Approximate values: calculated results with some random noise added.

Modelling C diffusing interstitially in zinc-blende AlAs (neutral, unpaired electrons: 2) (remark: The search reached its limit of time before it had tried every likely hop, so a lower path is likelier than usual; If the spin changes on the way, to 0 unpaired electrons, the barrier in r2SCAN could be as low as 0.93 eV; If the spin changes on the way, to 0 unpaired electrons, the barrier in HSE06 could be as low as 0.80 eV) with approximate DFT-r2SCAN, one finds that the ΔE_m for 3D migration is 1.4 eV.
The approximate DFT-HSE06 migration barrier within the (0 0 1) plane for In diffusing interstitially in hexagonal BN (+1 charge state) is 0.1 eV.
The ΔE_m for 3D migration that approximate DFT-r2SCAN assigns to H migration by the interstitial mechanism in Ir (Fm-3m, fcc) is about 0.27 eV.
The approximate DFT-r2SCAN value of the migration barrier within the (0 0 1) plane for Na diffusing interstitially in hexagonal BN (+1 charge state) is 1.02 eV.
Approximate DFT-HSE06 ΔE_m for 3D migration for Cu migration by the interstitial mechanism in CaF2 (Fm-3m, fluorite-type, charge +1): about 1.87 eV.
Based on approximate DFT-r2SCAN, the E_mig along [0 0 1] for migration of the Ti_Hf–V_Hf pair in monoclinic HfO2 (-4 charge state) is estimated at about 2.1 eV.
Entry for Fe diffusing interstitially in wurtzite AlN (neutral, unpaired electrons: 2) (remark: 2 of the search's elastic bands or relaxations gave no result, which could hide a lower path): approximate DFT-HSE06 migration barrier within the (0 0 1) plane = about 0.67 eV.
The approximate DFT-HSE06 functional places the migration barrier within the (0 0 1) plane for Ti migration by the interstitial mechanism in La2O3 (P-3m1, hexagonal, charge +2, unpaired electrons: 2) (remark: The lowest form's or the saddle's largest moves, in the smaller cell and then in HSE06, add up to over 0.8 Å, so HSE06's value is less sure) at about 1.26 eV.
For the migration barrier within the (0 0 1) plane for Ge diffusing interstitially in wurtzite BeO (neutral), the approximate DFT-HSE06 value is 0.92 eV.
